Estimates, from a fitted model

ML-estimated characteristic Debye temperature [kelvin]
TaAlP (space group No. 62): 402
EuSnAs: 201
CaMg₂Al₂In₆Sb₁₀: 213
Pr₄Mn₂InGe₄: 260
DyPt₄Ge: 243
Sr₂ZnO₃: 405
LiCsCr₂O₇: 236
CsScIn4Se8: 168
Cu₀.₉Co₀.₁RhSb: 271
Sr₀.₉₈₅Ba₀.₀₀₇Tb₀.₁V₀.₉O₂.₉₁: 535
BaNb₀.₀₄Si₃Zr₀.₉₆: 372
AgSe₇: 156
V4NiS8 (space group P63/mmc): 367
Ba0.47K0.53SbO3: 475
Mo₄Ga₁₈.₉₃S₂.₀₇: 293
SmGePd: 268
W2Sb: 275
LiGeO2 (space group Fm-3m): 472
Y₃CAu: 305
LiPrO2: 411
LaSi0.89Pt1.11: 223
Ta7VPd8: 284
Ba₃Sb₁.₉₇Te₀.₀₃ (space group No. 164): 158
CaAg4P12: 342